Surrogate-model predictions

| compound | symmetry | case | functional | result |
|---|---|---|---|---|
| monoclinic HfO2 | P21/c | nearest-neighbour pair of N at a site normally held by O and Sn at a site normally held by Hf | ML-HSE06 | binding energy of the +2 complex 0.39 eV |
| monoclinic ZrO2 | P21/c | one Sn atom in place of a host Zr atom with one Cl atom in place of a host O atom as its nearest neighbour | estimated HSE06 | pair binding energy for a Fermi level at the conduction band's bottom 0.41 eV |
| cubic CdTe | - | complex of iodine in place of one tellurium atom and an extra, interstitial chromium atom | ML-predicted HSE06 | binding energy for I_Te(+1) + Cr_i(+1) → I_Te–Cr_i(+2) -0.19 eV |
| wurtzite GaN | - | Zr_Ga-Co_i pair | ML-estimated HSE06 | equilibrium binding energy at the valence band's top -1.02 eV |
| bulk 2H-WSe2 | - | complex of C in place of one Se atom and La in place of one W atom | surrogate HSE06 | binding energy (positive if they attract) (C_Se(0) + La_W(0) → C_Se–La_W(0)) 1.13 eV |
| molybdenite (MoS2) | P63/mmc | interstitial Cl next to interstitial H | ML-HSE06 | charge-neutral pair binding energy 1.25 eV |
| 2H-WS2 | P63/mmc | As on S's site next to Sr on W's site | ML-estimated HSE06 | reaction energy gain for As_S(-1) + Sr_W(-1) → As_S–Sr_W(-2) -0.25 eV |
| diamond cubic Si | Fd-3m | complex of Sb in place of one Si atom and a Na_i interstitial | ML-predicted HSE06 | reaction energy gain for Sb_Si(+1) + Na_i(+1) → Sb_Si–Na_i(+2) -0.39 eV |
| α-quartz SiO2 | - | I on O's site next to a vacancy of O | estimated HSE06 | binding energy (positive if they attract) (I_O(+1) + v_O(0) → I_O–v_O(+1)) 1.04 eV |
| θ-Al2O3 | - | Se on O's site next to interstitial F | surrogate HSE06 | energy released by the reaction Se_O(0) + F_i(-1) → Se_O–F_i(-1) 0.37 eV |
| rutile GeO2 | - | V_Ge-V_Ge complex | ML-HSE06 | reaction energy gain for v_Ge(-1) + v_Ge(-1) → v_Ge–v_Ge(-2) 1.64 eV |
| wurtzite AlN | - | Fe substituting for Al paired with Sn in place of one Al atom | estimated HSE06 | complex binding energy with E_F at the valence band's top -0.41 eV |
| h-BN | - | Si on N's site next to Sn on B's site | estimated HSE06 | charge-conserving binding energy for Si_N(+1) + Sn_B(+1) → Si_N–Sn_B(+2) 0.33 eV |
| antiferrodistortive SrTiO3 | - | aluminum on the strontium site next to a boron atom occupying a titanium site | surrogate HSE06 | equilibrium binding energy at mid-gap 0.15 eV |
| 4H-SiC | - | complex of one O atom in place of a host C atom and Cu on the C sublattice at nearest-neighbour separation | surrogate HSE06 | binding energy of the pair in charge state +1 1.87 eV |
| zinc-blende GaSb | - | nearest-neighbour configuration of interstitial Mn and Zn at a site normally held by Ga | ML-predicted HSE06 | binding energy for Zn_Ga(-1) + Mn_i(+2) → Zn_Ga–Mn_i(+1) 0.66 eV |
| HfZrO4 | Pc | Zn in place of one Zr atom beside Sc replacing a Hf atom, an ordered alloy | ML-HSE06 | binding energy (Fermi level at the host's own trapped hole's level) 0.61 eV |
| beta-Ga2O3 | - | La substituting for Ga and Ni occupying one Ga site side by side | ML-HSE06 | complex binding energy for total charge +1 0.25 eV |
| beta-Si3N4 | - | Nb_Si substitutional defect as a nearest neighbour of a single Si atom replacing N | estimated HSE06 | binding energy (positive if they attract) (Nb_Si(0) + Si_N(+1) → Nb_Si–Si_N(+1)) 1.16 eV |
| rutile SnO2 | - | first-neighbour pair formed by In at a site normally held by Sn and As occupying one O site | ML-HSE06 | complex binding energy for total charge -1 0.24 eV |
| crystalline InGaZnO4, with Ga and Zn ordered in rows | - | Na_Ga-Zn_Ga pair | ML-predicted HSE06 | neutral-state association energy 0.48 eV |
| bixbyite In2O3 | Ia-3 | single B atom replacing In in the first coordination shell of substitutional W on the In site | ML-HSE06 | equilibrium binding energy at the host's own trapped hole's level 0.08 eV |
| zinc-blende GaAs | - | interstitial Ni atom as a nearest neighbour of Ca occupying one Ga site | ML-predicted HSE06 | binding energy of the neutral pair 0.77 eV |
| HfSiO4 | I41/amd | one Al atom in place of a host Si atom immediately neighbouring Mn occupying one Hf site | ML-estimated HSE06 | binding energy associated with Al_Si(-1) + Mn_Hf(-1) → Al_Si–Mn_Hf(-2) -0.14 eV |
| zinc-blende ZnSe | - | aluminum at a zinc site next to iron on the zinc site | surrogate HSE06 | complex binding energy for total charge +1 0.12 eV |
| Si2N2O | Cmc21 | Ba on Si's site next to Re on Si's site | ML-estimated HSE06 | neutral-state association energy 2.62 eV |
| hexagonal La2O3 | - | S_O-Zr_La complex | estimated HSE06 | binding energy associated with S_O(+4) + Zr_La(+1) → S_O–Zr_La(+5) 0.58 eV |
| zinc-blende InP | - | B substituting for In immediately neighbouring W at a site normally held by In | estimated HSE06 | E_B (neutral) 0.05 eV |
| In0.5Ga0.5As, with In and Ga in alternate (001) planes (the real alloy is mostly random) | - | first-neighbour pair formed by Sc occupying one In site and a single Fe interstitial | ML-HSE06 | defect-pair binding energy for Sc_In(0) + Fe_i(+1) → Sc_In–Fe_i(+1) 0.15 eV |
| cubic Sc2O3 | - | first-neighbour pair formed by one Na atom in place of a host Sc atom and Zr occupying one Sc site | estimated HSE06 | binding energy with pair and constituents neutral 4.51 eV |
| zinc-blende GaP | - | nearest-neighbour configuration of an interstitial K atom and S substituting for P | ML-estimated HSE06 | energy lowering upon pairing, S_P(+1) + K_i(+1) + 2 e⁻ → S_P–K_i(0) -0.05 eV |
| rhombohedral LaAlO3 | - | Li_La-Mg_Al pair | surrogate HSE06 | fixed-charge binding energy (q = -3) -0.09 eV |